Approximate values from a learned model for real and hypothetical materials (not calculations):

[ML-r2SCAN] RbI₃O₈ (#81), at 300 K: κ_L (isotopically pure) = 0.72 W/m·K
[ML-r2SCAN] PdMg₂BaH₈ (#164): effective mass of a hole (m*_h) = 0.57 m_0
[ML-r²SCAN+rVV10 with HSE06 band edges] Bi₂O₃(010) (bismite type)/Al₃Sc(111) interface: electron barrier height = 0.92 eV
[ML-r²SCAN+rVV10] TiB(101) (FeB type)/Be(0001) interface (remark: this method failed a lab check): work of interfacial separation per unit area = 3.52 J/m2
[ML-r2SCAN] Bi3ScO6 (Cmc21), (110) surface: VBM depth below vacuum = 5.52 eV
[ML-r2SCAN] CrGa₄U (#216): bulk modulus B_0 = 86 GPa
[ML-HSE06] BiAlNi₂Ti₂ (#122), N replacing Bi (remark: further charges may be stable): trap level E_t − E_v (0/-1) = 0.38 eV
[ML-r²SCAN+rVV10 with HSE06 band edges] I-42d ZnSiAs2(110) on Fm-3m CaO(100), fit 2: ΔE_v (ZnSiAs₂ relative to CaO) = 1.53 eV
[ML-r²SCAN+rVV10] Rh(111)/single-layer WSSe (Se side down) contact: work of adhesion W_adh for rigid separation = 1.23 J/m2
[ML-r²SCAN+rVV10] Ni(100)/single-layer WS₂ contact: work of adhesion W_adh for rigid separation = 1.52 J/m2
[ML-r²SCAN with HSE06 band edges] BiLiO₂ (#14), vacancy on the O sublattice (remark: further charges may be stable): trap level E_t − E_v (0/-1) = 3.11 eV
[ML-r²SCAN with HSE06 band edges] BeMg₃Si₂Ge₂P₈ (#2), Si-on-Mg antisite defect, in the growth that favours it most (remark: further charges may be stable): energy of defect formation with the Fermi level at the gap centre = 1.05 eV